# Learned estimates of DFT results for possibly hypothetical materials (not first-principles results)

bismuth niobium sulfide (BiNb₂S₄) (C2), (100) surface | an ML model of the study of adsorption in HSE06+D4 (starting from r2SCAN's structures) | ΔE_O* (HSE06+D4) 0.9 eV
BaAgP4 (P43), (001) surface | ML-r²SCAN | E_ads(F) from r2SCAN -1.2 eV
Zr₄FeSi₆Mo₅Ru₇ (P1̄), (11̄0) surface | ML-RPBE | RPBE adsorption energy of C 1.3 eV
Mg₈Sc₁₀Ti₃Be₃Pd₇ (Cm), (131) surface | ML-r²SCAN | E_ads(H) from r2SCAN -1.1 eV